{"compound": "Na₃CuTe₂", "space_group": "Ibam", "system": "Naᵢ diffusion, ion charge: 1, path: the easiest", "method": "ML-HSE06 on a learned potential's paths", "migration barrier [eV]": 0.18}
{"compound": "zinc(II) fluoride", "space_group": "I4₁/amd", "system": "Fᵢ diffusion, ion charge: -1, path: the easiest", "method": "ML-r²SCAN on a learned potential's paths", "migration barrier [eV]": 0.04}